| Formula | Space group | Functional | Spin polarisation at Fermi level [%] |
|---|---|---|---|
| Cu1 Y6 Zn1 | Pm-3 | ML-DFT-r2SCAN | 2 |